ML estimates for possibly hypothetical materials (not simulated directly).

Compound  Method  Remark  Formation energy per atom [eV atom⁻¹]
amorphous Al45C35H20 (at.%, mass density 2.452 g cm⁻³)  ML-r2SCAN+rVV10  a learned potential made the glass  -0.01
amorphous SiO2–ZrO2–BaO (68 mol% SiO2, 27 mol% ZrO2, 5 mol% BaO)  ML-r2SCAN+rVV10  a learned potential made the glass  -3.16
amorphous Al65Si22Ir7B6 oxynitride with 14% N  ML-r2SCAN+rVV10  a learned potential made the glass  -2.75
amorphous Ga2O3–BaO–ZnO–K2O (30.4 mol% Ga2O3, 35.1 mol% BaO, 29.7 mol% ZnO, 4.7 mol% K2O)  ML-r2SCAN+rVV10  a learned potential made the glass  -2.22
amorphous Y57Bi43 (at.%)  ML-DFT (r2SCAN)  a learned potential made the glass  -0.60
amorphous Ta58Mg19Ga18Al5 oxide  ML-r2SCAN+rVV10  a learned potential made the glass  -2.89
amorphous SiO2–P2O5–B2O3 (94.2 mol% SiO2, 3.2 mol% P2O5, 2.6 mol% B2O3)  ML-r2SCAN+rVV10  a learned potential made the glass  -2.91
amorphous HfO2–Li2O–TiO2–Ta2O5 (54.5 mol% HfO2, 18.8 mol% Li2O, 24.2 mol% TiO2, 2.4 mol% Ta2O5)  ML-r2SCAN+rVV10  a learned potential made the glass  -3.35
amorphous Ti66Zr34 (at.%)  ML-DFT (r2SCAN)  a learned potential made the glass  0.14
amorphous H43C17N21Si19 at 2.054 g/cm³  ML-r2SCAN+rVV10  a learned potential made the glass  -0.42
amorphous In2O3–Al2O3–ZnO (50.9 mol% In2O3, 37.7 mol% Al2O3, 11.3 mol% ZnO)  ML-r2SCAN+rVV10  a learned potential made the glass  -2.33
amorphous ZnO–SnO2–Al2O3–SiO2 (36.7 mol% ZnO, 33.3 mol% SnO2, 11.1 mol% Al2O3, 18.9 mol% SiO2)  ML-r2SCAN+rVV10  a learned potential made the glass  -2.21
amorphous HfO2–Ta2O5–Y2O3 (57.1 mol% HfO2, 23.6 mol% Ta2O5, 19.3 mol% Y2O3)  ML-r2SCAN+rVV10  a learned potential made the glass  -3.55
amorphous Ge25S75  ML-r2SCAN+rVV10  a learned potential made the glass  -0.19
amorphous Ta57Te14Se29 (at.%)  ML-r2SCAN+rVV10  a learned potential made the glass  -0.39
amorphous Pb11As18Te71 (at.%)  ML-r2SCAN+rVV10  a learned potential made the glass  0.05
amorphous ZrO2–Al2O3 (90.7 mol% ZrO2, 9.3 mol% Al2O3)  ML-r2SCAN+rVV10  a learned potential made the glass  -3.60
amorphous W66Ir27Au7 (at.%)  ML-DFT (r2SCAN)  a learned potential made the glass  0.22
amorphous Nb2O5–Ga2O3–SiO2 (74 mol% Nb2O5, 18.3 mol% Ga2O3, 7.7 mol% SiO2)  ML-r2SCAN+rVV10  a learned potential made the glass  -2.71
amorphous Si0.85Zn0.11B0.04O0.73N0.76  ML-r2SCAN+rVV10  a learned potential made the glass  -1.81
amorphous Ti77W23 oxynitride with 50% N  ML-r2SCAN+rVV10  a learned potential made the glass  -2.10
amorphous Zr75Hf25 oxynitride with 26% N  ML-r2SCAN+rVV10  a learned potential made the glass  -3.12
amorphous Bi2O3–Al2O3–ZrO2–ZnO (54.8 mol% Bi2O3, 19.1 mol% Al2O3, 13.9 mol% ZrO2, 12.2 mol% ZnO)  ML-r2SCAN+rVV10  a learned potential made the glass  -1.94
amorphous Ta44N22H17Cu17 at 1.729 g/cm³  ML-r2SCAN+rVV10  a learned potential made the glass  -0.37
amorphous Cr72La28 oxynitride with 59% N  ML-r2SCAN+rVV10  a learned potential made the glass  -1.66
amorphous W75Mg6Si19 (at.%)  ML-DFT (r2SCAN)  a learned potential made the glass  0.27
amorphous TeO2–B2O3 (94.7 mol% TeO2, 5.3 mol% B2O3)  ML-r2SCAN+rVV10  a learned potential made the glass  -1.19
amorphous Al2O3–SiO2–B2O3 (33.6 mol% Al2O3, 57.1 mol% SiO2, 9.3 mol% B2O3)  ML-r2SCAN+rVV10  a learned potential made the glass  -2.99
amorphous TiO2–ZrO2–B2O3 (67 mol% TiO2, 28.3 mol% ZrO2, 4.7 mol% B2O3)  ML-r2SCAN+rVV10  a learned potential made the glass  -3.33
amorphous Hf0.61La0.39O1.52N0.19  ML-r2SCAN+rVV10  a learned potential made the glass  -3.52
amorphous Si73B27 oxynitride with 44% N  ML-r2SCAN+rVV10  a learned potential made the glass  -1.94
amorphous Ta2O5–TiO2–ZnO (88.7 mol% Ta2O5, 5.7 mol% TiO2, 5.7 mol% ZnO)  ML-r2SCAN+rVV10  a learned potential made the glass  -3.01